Compound & Space group & System & Theory & Remark & Result \\
\hline
CaSc3Zn8 & P3m1 & - & ML-r2SCAN & - & interband contribution to ε_2 at 5 eV 9.1 \\
ZnSb6Se5 & C2/m & - & ML-r2SCAN & - & absorptive part ε_2 of the complex permittivity for 633 nm light 32.6 \\
Ba2InO3F & P4/nmm & Au_In defect & ML-r²SCAN with HSE06 band edges & further charges may be stable & (1+/0) thermodynamic transition level below the conduction band edge 2.73 eV \\
Ta2VAu9 & P4/mmm & - & ML-r2SCAN & - & predicted E_gap with SO coupling 0.00 eV \\
RbNdS2 (0001) (R-3m)/TiO2 (110) (P4_2/mnm) junction & - & - & ML-r²SCAN+rVV10 & - & shortest interatomic distance across the interface 2.86 angstrom \\
Ba2SrTi2 & P4/mbm & - & ML-r2SCAN & - & ħω_p (max) 1.59 eV \\
CsAsSe6 & R-3m & - & ML-r²SCAN+rVV10 & - & zero-point vibrational energy 23.0 meV per atom \\
Bi2Na4InSb & P-3m1 & - & ML-r2SCAN & - & interband contribution to ε_2 at 1.5 eV 8.0 \\
Np2V4Si5Bi6As3 & C2/m & - & ML-r2SCAN & - & spin polarization at the Fermi level 19 % \\
LaSe (100) (Fm-3m)/Na3AgO2 (001) (Ibam) junction & - & - & ML-r²SCAN+rVV10 & - & shortest interatomic distance across the interface 2.23 angstrom \\
Gd5Ru2O12 & C2/m & - & ML-r2SCAN & - & mean atomic volume 13.6 Å³/atom \\
BaPt5As3 & Cmcm & neutral V_Pt defect, Pt-rich regime & ML-r2SCAN & - & change in net magnetic moment 0.00 μ_B \\